Estimates from a network trained on simulations for possibly hypothetical materials

Within ML-DFT (r2SCAN), V-doped Ni at 750 K is found to have a segregation free energy at grain boundaries (ΔF_seg) of -0.18 eV.

Within ML-r²SCAN+rVV10, the hafnium zirconium titanium antimonide HfZrTi2Sb2 [I4mm] is found to have a predicted bandgap of 0.00 eV.

Within ML-r²SCAN+U, Ca2MnNpO6 [R-3] is found to have a hole mass of 1.87 m0.

The (10-10) facet of WOs6 intermetallic [P63/m] was studied in ML-DFT (r2SCAN), where its electron work function equals 4.95 eV.